## orthorhombic TlIr₈W (Cmmm, #65)
ML-r2SCAN results
interband part of Im ε(ω) at a photon energy of 3 eV: 23